Machine-learning estimates, not calculations

{"compound": "Li₂O(111) (antifluorite type) with a Rh(001) overlayer", "method": "surrogate r2SCAN+rVV10", "remark": "this method failed a lab check: a work of adhesion's change between two substrates", "work of separation W_sep [J m⁻²]": 1.05}
{"compound": "film of cubic HoRh(100) on cubic NaH(100)", "method": "surrogate r2SCAN+rVV10", "remark": "this method failed a lab check: work of separation", "work of separation W_sep [J m⁻²]": 1.93}
{"compound": "film of cubic Co₂MnGe(110) on cubic Mg₂Si(110)", "method": "surrogate r2SCAN+rVV10", "remark": "this method failed a lab check: work of separation", "work of separation W_sep [J m⁻²]": 2.4}
{"compound": "P4/nmm ThOS(001) on I-4 Cu2ZnSnSe4(100)", "method": "surrogate r2SCAN+rVV10", "work of separation W_sep [J m⁻²]": 0.56}
{"compound": "film of cubic NaF(100) on rhombohedral RbTbSe₂(0001)", "method": "surrogate r2SCAN+rVV10", "work of separation W_sep [J m⁻²]": 0.15}
{"compound": "film of cubic Co₂MnGa(110) on cubic SrTiO₃(100)", "method": "surrogate r2SCAN+rVV10", "remark": "this method failed a lab check: work of separation", "work of separation W_sep [J m⁻²]": 1.93}
{"compound": "P63/mmc Ho(10-10) on P4/mmm CuAu(101)", "method": "surrogate r2SCAN+rVV10", "work of separation W_sep [J m⁻²]": 3.23}
{"compound": "film of cubic HfMo₂(111) on hexagonal CoSn(20-21)", "method": "surrogate r2SCAN+rVV10", "work of separation W_sep [J m⁻²]": 4}